According to ML-r²SCAN+rVV10, a neutral Cl vacancy in BeCd4Hf2Cl12 (space group P-1) (Cl-rich) has a formation energy of 3.87 eV. At the ML-r²SCAN+U level, FrMo(SO4)2 (space group P21) shows a mean electron effective mass of 9.4 m_e.